Compound & Symmetry & Case & Method & Remark & Result \\
\hline
Mg$_3$CdHg$_2$Se$_6$ & C2 & Se antisite on the Hg site (Se$_{\mathrm{Hg}}$), growth conditions giving the lowest defect formation energy & ML-r²SCAN+rVV10 with HSE06 band edges & further charges may be stable & formation energy with the Fermi level at midgap 1.59 eV \\
ZnS & P63mc & N on S's site & an ML model of the study of a defect (r²SCAN+rVV10, against HSE06's band edges, with one trapped carrier's self-interaction removed) & further charges may be stable & defect formation energy for a midgap Fermi level, minimized over the allowed atomic chemical potentials 1.45 eV \\
CdSiAsP & I2$_1$2$_1$2$_1$ & In incorporated on the Cd sublattice (In$_{\mathrm{Cd}}$), growth conditions giving the lowest defect formation energy & ML-r²SCAN with HSE06 band edges & further charges may be stable & formation energy with the Fermi level at midgap 0.29 eV \\
In$_3$AlP$_4$ & I-42m & N incorporated on the P sublattice (N$_{\mathrm{P}}$), growth conditions giving the lowest defect formation energy & ML-r²SCAN with HSE06 band edges & further charges may be stable & formation energy with the Fermi level at midgap 2.03 eV \\